Task: estimate the ML-r²SCAN result for the (101) surface of LaRuGe (Pnma).
Answer: workfunction 2.49 eV

Q: What does ML-r²SCAN give for the Ni2Pd2Pt(103) surface (I4/mmm)?
A: The workfunction is 4.77 eV.

Q: What does ML-r²SCAN give for the Ca3GaIn3(10-1) surface (C2/m)?
A: The workfunction is 3.12 eV.

Q: What does ML-r²SCAN give for the GaHfN2(10-1) surface (Cm)?
A: The workfunction is 3.37 eV.

Q: What does ML-r²SCAN give for the Mg3InSn5Au(010) surface (Fmm2)?
A: The workfunction is 4.11 eV.

Q: What does ML-r²SCAN give for the OsIr2(10-13) surface (P-3m1)?
A: The workfunction is 5.36 eV.

Task: estimate the ML-r²SCAN result for the Zr2Fe3Cu(01-13) surface (P-3m1).
Answer: workfunction 3.77 eV

Task: estimate the ML-r²SCAN result for the FePt2(10-10) surface (P-62m).
Answer: workfunction 5.07 eV